C₁₂H₁₆BrNO₃ (P1̄) by ML-r2SCAN+rVV10 → hole effective mass m_h* 9.8 mₑ
O8 Sc1 Ta2 Tl1 (R3̄) by ML-r2SCAN → hole effective mass m_h* 3.3 mₑ
At1 Bi5 Ca8 (Fddd) by ML-r2SCAN+rVV10 → hole effective mass m_h* 0.42 mₑ
Ba1 Ce1 P2 (R3̄m) by ML-r2SCAN+rVV10 → hole effective mass m_h* 1.10 mₑ
Ca1 Cr2 H1 O8 Rb3 (C2/m) by ML-r2SCAN+U → hole effective mass m_h* 17.2 mₑ
As3 O13 Sr5 (P6₃/m) by ML-r2SCAN → hole effective mass m_h* 12.9 mₑ
Al2Si2O7 (P-1) by ML-r2SCAN → hole effective mass m_h* 6.6 mₑ
Ge1 O6 Se2 Si1 (I222) by ML-r2SCAN → hole effective mass m_h* 4.4 mₑ
SrLaGaTe4 (P21/m) by ML-r2SCAN+rVV10 → hole effective mass m_h* 0.44 mₑ
Cr2 Mg2 S5 (C2/m) by ML-r2SCAN → hole effective mass m_h* 1.76 mₑ
Ba2 O5 Se1 (Fmm2) by ML-r2SCAN → hole effective mass m_h* 4.0 mₑ
O16 Sr4 Ta3 V3 (Amm2) by ML-r2SCAN+U → hole effective mass m_h* 4.4 mₑ